The ML-estimated lattice constant of cubic Cd4C [Pm-3m] is 4.580 angstroms. In the case of cubic Sc57Ni13 [Pm-3], the room-temperature ML-estimated lattice constant a is 7.57 Å.